A selenium antisite on the barium site in monoclinic B₂BaSe₆ [C2/m] was studied in ML-DD-RSH-CAM (remark: further charges may be stable), where its transition level above valence band (+1/0) equals 0.46 eV. amorphous Si81Ni13Na6 oxide was studied in ML-r2SCAN meta-GGA (remark: a learned potential made the glass), where its static dielectric constant equals 4.58. zirconia with a crystalline Ti₃TcC₄ overlayer was studied in ML-r2SCAN meta-GGA (remark: a learned potential made the glass; this method failed a lab check), where its effective work function equals 4.20 eV. Within ML-r²SCAN+rVV10, body-centered tetragonal indium(110) on a cubic yttrium antimonide (100) substrate (remark: this method failed a lab check) is found to have a work of separation of 0.85 J/m². A dilute Pd solute in Al [P63/mmc] was studied in ML-r2SCAN meta-GGA, where its heat of solution from its element equals -1.43 eV. monolayer GeS on Cu(111) was studied in ML-r²SCAN+rVV10, where its unrelaxed work of separation equals 1.14 J/m². Within ML-r2SCAN meta-GGA, tetragonal Rh₅NiZn₄ intermetallic [P4/mmm] is found to have a bulk modulus of 202 GPa. Within ML-HSE06 hybrid DFT, orthorhombic As₂Ge₂O [Imm2] is found to have a predicted band gap of 1.17 eV. Within ML-r2SCAN meta-GGA, triclinic calcium thorium oxide (Ca₄Th₄O₁₁) [P1] is found to have a static dielectric constant of 24.6. rhombohedral magnesium copper oxide (MgCuO₂) [R-3m] was studied in ML-HSE06 hybrid DFT, where its electronic permittivity equals 4.35. the monoclinic K₂MnO₈S₂ (0 1 1) surface [P2₁/c] was studied in ML-r2SCAN meta-GGA, where its ionization energy equals 4.78 eV. Within ML-r2SCAN meta-GGA, Ta3Ru on amorphous HfO2 with 4.5 O/nm² between them (remark: a learned potential made the glass; this method failed a lab check) is found to have an effective work function of 4.02 eV.